ML estimates

ML-HSE06+SOC gives the interface of HgxZn1−xTe (x = 0.375) with MgTe, strained to InP (001) (remark: this method failed a lab check) a valence band step from MgTe to Hg0.375Zn0.625Te of 0.9 eV.

ML-r2SCAN+rVV10 predicts that amorphous GaNH (atomic ratio Ga:N:H = 85:4:11, 2.195 g/cm3) (remark: a learned potential made the glass) has an energy of formation from the elements of 0.1 eV atom⁻¹.

ML-r²SCAN predicts that a (100) slab of CaRhB (calcium rhodium boride) (P4/nmm) has a γ_surf of 1.3 J/m².

ML-r²SCAN predicts that a (01-12) slab of Li2ThP2 (lithium thorium phosphide) (P-3m1) has an E_vac − E_VBM of 4.2 eV.

ML-r2SCAN+rVV10 gives Ta5N6(0001) on AuZn(111) (remark: this method failed a lab check) a work of separation of 2.7 J/m².

ML-r²SCAN gives Na3NpAg16Te20 (sodium neptunium silver telluride) (P-1) a bulk modulus B0 of 31 GPa.

ML-r²SCAN predicts that CsZnPSe4 (I-4) has an effective mass of holes of 1.6 m0.

ML-r2SCAN+rVV10 with HSE06 band edges predicts that PtF4(010) on YNiBi(100) has a valence band step from YNiBi to PtF4 of -2.3 eV.

ML-r2SCAN+rVV10 predicts that the (001) surface of BiSrSe2F (P4/nmm) has an E_vac − E_VBM of 5.4 eV.

ML-r²SCAN predicts that a (11-1) slab of Li2MnRhO6 (lithium manganese rhodium oxide) (C2) has an E_vac − E_VBM of 6.1 eV.

ML-r²SCAN gives Hf7O8N4 (P1) a bulk modulus B0 of 220 GPa.

ML-r²SCAN gives the (10-1) Sm9Be6Cu12B3C3N2 surface (P21/m) a γ_surf of 1.5 J/m².

ML-r²SCAN predicts that CaMn2Zn3Ni2Rh2 (Cmm2) has a plasma energy of 2.9 eV.

ML-r2SCAN+rVV10 gives Cs4P2S9 (C2/c) a formation energy from the elements of -1.0 eV atom⁻¹.

ML-r²SCAN predicts that Na9Li4Ta3As16Pt16S32 (Cmcm) has a predicted band-gap energy of 0.6 eV.

ML-PBEsol gives Mo2HgSi (molybdenum mercury silicide) (Amm2) a predicted band-gap energy of 0.0 eV.

ML-r²SCAN gives HfZrC (hafnium zirconium carbide) (P42/n) an αV/3 at 300 K of 5 ppm/°C.

ML-r2SCAN+rVV10 with HSE06 band edges predicts that In(101) on a rhombohedral oxyfluoride-type YOF(0001) substrate has an Ec − EF at the interface of 2.7 eV.

ML-r2SCAN+rVV10 predicts that NiRuAs4 (nickel ruthenium arsenide) (P2/m) has a formation energy from the elements of -0.3 eV atom⁻¹.

ML-r²SCAN predicts that SrAgP (Pnma) has an electron effective mass of 0.24 m0.

ML-r2SCAN+rVV10 predicts that BaCa2As2 (barium calcium arsenide) (P-3m1) (at 300 kelvin) has an isotopically pure lattice thermal conductivity of 4 W/m·K.

ML-r2SCAN and HSE06 gives KFe2Ag3Ge2S8 (I41/a) a clamped-ion dielectric permittivity ε(∞) of 5.8.

ML-HSE06+SOC gives the interface of GaP1−xSbx (x = 0.75) with AlAs1−xSbx (x = 0.5), strained to GaSb (001) (remark: this method failed a lab check) a conduction band step from GaP0.25Sb0.75 to AlAs0.5Sb0.5 of 0.3 eV.

ML-HSE06 predicts that an O self-interstitial in KInO2 (potassium indium oxide) (R-3m) (remark: further charges may be stable) has a (0/−) acceptor level above the valence band of 3.0 eV.

ML-r2SCAN+rVV10 gives InTaO4(010) on hexagonal BN(0001) (remark: this method failed a lab check) a work of separation of 0.4 J/m².

ML-r²SCAN gives a (120) slab of InLa4As5 (indium lanthanum arsenide) (I-4) an E_vac − E_VBM of 4.0 eV.

ML-r2SCAN+rVV10 predicts that Cs4InSiAgCl5F7 (Fm-3m) has an electron effective mass of 0.5 m0.

ML-r2SCAN+rVV10 predicts that Mo(110) on a Ti-terminated tetragonal perovskite-type PbTiO3(100) substrate (remark: this method failed a lab check) has a work of separation of 2.2 J/m².

ML-r2SCAN+rVV10 with HSE06 band edges predicts that Pna21 ZnSiN2(010) on Fm-3m HfO2(110) has a valence band step from HfO2 to ZnSiN2 of 1.4 eV.

ML-r2SCAN and r2SCAN+rVV10 gives SrSnS3 (Pnma) a clamped-ion dielectric permittivity ε(∞) of 7.1.

ML-r²SCAN gives Ga2AlCrO6 (gallium aluminum chromium oxide) (P-1) (remark: without LO-TO splitting) a highest Γ-point phonon frequency of 771 1/cm.

ML-r2SCAN with HSE06 band edges predicts that a Na dopant on a Ga site in MgGa2ZrN4 (magnesium gallium zirconium nitride) (I-42m) (under the most favorable growth conditions for the defect) (remark: further charges may be stable) has a formation energy for EF in the middle of the band gap of 3.5 eV.